Estimates for ideal, clean interfaces

Within estimated r2SCAN+rVV10, V3B2 (100) with a MnIr (110) overlayer is found to have a W_sep of 5.2 J/m².

Within estimated r2SCAN+rVV10, trinickel phosphide (110) with a Pt2Ge3 (100) overlayer is found to have a W_sep of 2.51 J/m².